non-crystalline Ga0.62Ti0.25Ta0.13O1.627N0.086; ML-r2SCAN meta-GGA (remark: a learned potential made the glass); formation energy: -2.48 eV/atom